Within ML-r2SCAN+rVV10 with HSE06 band edges, the K(110)–Si2N2O(110) interface is found to have an n-SBH of 3.06 eV.
Al on Sn's site in Ag2BeSnS4 (space group C2) (in the growth that favours it most) was studied in ML-r2SCAN+rVV10 with HSE06 band edges (remark: further charges may be stable), where its energy of defect formation with the Fermi level at the gap centre equals 0.23 eV.